# Surrogate-model predictions for possibly hypothetical materials

CdS (0001) with a MgIn overlayer was studied in ML-r2SCAN with HSE06 band edges (remark: this method failed a lab check), where its Schottky barrier to the conduction band equals -0.17 eV.
A vacant scandium site (Va_Sc) in tetragonal ScZn2CuS4 (space group I-42m) was studied in ML-HSE06 hybrid DFT (remark: further charges may be stable), where its charge-state transition level (0/-1) referenced to the VBM equals 0.93 eV.
trigonal ZnCa35S36 (space group P3m1) was studied in ML-r2SCAN0, where its electronic contribution to the dielectric constant equals 4.12.
Within ML-r2SCAN+rVV10, a neutral Sc vacancy in Sc6Sn2Te3S (space group P312) (Sc-rich) is found to have a defect formation energy of 1.60 eV.
Within ML-r2SCAN meta-GGA, monoclinic TlSbP2S6 (space group P21) (remark: without LO-TO splitting) is found to have a highest phonon wavenumber at q = 0 (without LO–TO splitting) of 631 1/cm.
Within ML-HSE06 + spin-orbit coupling, GaP0.3125Sb0.6875/In0.1875Al0.8125As0.125P0.875 on In0.0625Al0.9375P(001) (remark: this method failed a lab check) is found to have a valence band discontinuity ΔEv (positive if higher in the first layer) of 1.76 eV.
AgScTiS4 (space group Imma) was studied in ML-vdW-DF3-opt2, where its formation energy per atom equals -1.36 eV per atom.
49.2Al2O3-36.1SiO2-14.8Ta2O5 glass (mol%) was studied in ML-r2SCAN+rVV10 (remark: a learned potential made the glass), where its density equals 4.07 g/cc.